Surrogate-model predictions

TiW(111) [bcc (111)]/ditantalum nitride (0001)
functional: ML-r2SCAN+rVV10
W_sep: 5.14 J/m2